Predictions of a model fitted to DFT for real and hypothetical materials (not first-principles results)

| formula | theory | remark | n-type Schottky barrier [eV] |
|---|---|---|---|
| CrB(111) contact to ferroelectric orthorhombic HfO₂(100) | ML-r²SCAN+rVV10 with HSE06 band edges | this method failed a lab check | 2.01 |